Estimates, from a fitted model

For each compound: ML-estimated polycrystalline shear modulus [GPa]; ML-estimated volume per atom [Å³]; ML-estimated highest phonon frequency [cm^-1]
CeCoPt2 = 45.3 17.55 208
LaIn2 = 33.2 28.3 163
Ti0.9W0.1C = 201 10.42 694
YGe2As3 = 37.4 22.1 261
Zr3Er5Ni16P12 = 80 13.63 419
Nb0.8Mn0.2N0.964 = 161 10.52 639
Al0.7Pt3.3 = 78 14.74 267
SrPr2Al2O7 = 106 11.83 734
Zr2CrNiSb2 = 65 19.12 264
Zr0.85Hf0.15Co = 55 16.15 235
Nb2AlPd = 70 16.35 331
K3Sn4GeSb5 = 13.1 33.1 211
NaBr0.1F0.9 = 25.9 14.23 286
P6_3/mmc Ge2BS = 34.9 18.03 775
Si0.85Mg0.15C1.017B0.015 = 148 10.54 921
Zn0.84Co0.16O = 42.3 11.94 601